Estimates from a network trained on simulations (not simulated directly)

Compound	Space group	System	Theory	Remark	Trap level Et − Ev (+/0) [eV]
C7H10Y3FNO12P3	P-1	vacancy on the O sublattice	ML-DD-RSH-CAM	further charges may be stable	4.54
Bi3NbO7	C2221	Sn atom occupying a Bi lattice site	ML-r2SCAN with HSE06 band edges	further charges may be stable	1.81
MgBeSn2P4	I-4	Sc atom occupying a Sn lattice site	ML-HSE06	further charges may be stable	0.10
Ba2CaAl2P4	C2/m	V on Ca's site	ML-r2SCAN+rVV10 with HSE06 band edges	further charges may be stable	0.51
Pb(OH)I	C2/m	I vacancy	ML-r2SCAN+rVV10 with HSE06 band edges	further charges may be stable	2.66
In3AlN4	Cm	vanadium atom occupying an Al lattice site	ML-r2SCAN with HSE06 band edges	further charges may be stable	1.39
lithium metatantalate	R3c	W atom occupying a Ta lattice site	ML-HSE06	further charges may be stable	4.14
calcium magnesium disilicate	C2/c	Br atom occupying an O lattice site	ML-DD-RSH-CAM	further charges may be stable	7.31
VHg2AlSe4	I-4	La on Hg's site	ML-DD-RSH-CAM	further charges may be stable	1.24
tellurium(IV) oxide	P41212	Cl atom occupying a Te lattice site	ML-HSE06	further charges may be stable	1.50
RuP3	P-1	Ge atom occupying a P lattice site	ML-HSE06	further charges may be stable	0.27
Ba3WN4	Pmn21	native W interstitial	ML-r2SCAN with HSE06 band edges	further charges may be stable	2.23
BaZn2As2	Pnma	Fe atom occupying a Zn lattice site	ML-r2SCAN with HSE06 band edges	further charges may be stable	0.17
K2GeSe3	P-1	Sb atom occupying a Ge lattice site	ML-HSE06	further charges may be stable	1.24
InGaO3	P63/mmc	Sn atom occupying an In lattice site	ML-r2SCAN with HSE06 band edges	further charges may be stable	3.26
lithium metaniobate	R-3c	O on the Li site	ML-DD-RSH-CAM	further charges may be stable	2.83
Ba3Rh2H12	P-3m1	interstitial H	ML-r2SCAN with HSE06 band edges	further charges may be stable	2.86
AgCuCdSiS4	I-4	Mg atom occupying a Cu lattice site	ML-HSE06	further charges may be stable	2.10
Ca6Sb3As	P21/c	Te atom occupying a Sb lattice site	ML-r2SCAN+rVV10 with HSE06 band edges	further charges may be stable	1.49
Zn2SnSiAs4	I-4	vacancy on the Si sublattice	ML-r2SCAN with HSE06 band edges	further charges may be stable	0.12
MgSnAsP	P21/c	vacancy on the Mg sublattice	ML-r2SCAN with HSE06 band edges	further charges may be stable	0.57
ZrSnS3	Pnma	Nb atom occupying a Zr lattice site	ML-r2SCAN+rVV10 with HSE06 band edges	further charges may be stable	0.83
Ba3Co2S12	C2/c	Co on the S site	ML-r2SCAN+rVV10 with HSE06 band edges	further charges may be stable	0.79
CaYCuTeSe2	Cmcm	Fe atom occupying an Y lattice site	ML-HSE06	further charges may be stable	0.01
lanthanum orthotantalate	C2/c	native Ta interstitial	ML-HSE06	further charges may be stable	4.53
MgBeSe2	I-42d	Cu on Mg's site	ML-r2SCAN with HSE06 band edges	further charges may be stable	0.39
Ga4TiO8	C2/m	Ni atom occupying a Ga lattice site	ML-r2SCAN with HSE06 band edges	further charges may be stable	1.61
ZnSiAs2	I-42d	Nd on Zn's site	ML-HSE06	further charges may be stable; 4f levels left out	1.56
GaYN2	Pna21	Ge atom occupying a Ga lattice site	ML-HSE06	further charges may be stable	3.33
Ba4Hf3O10	I4/mmm	Nb atom occupying a Hf lattice site	ML-HSE06	further charges may be stable	3.91
chalcopyrite GaAlP2	-	Si atom occupying an Al lattice site	ML-DD-RSH-CAM	further charges may be stable	2.36
SrCa3Ge2	Pmc21	La atom occupying a Ca lattice site	ML-r2SCAN with HSE06 band edges	further charges may be stable	0.79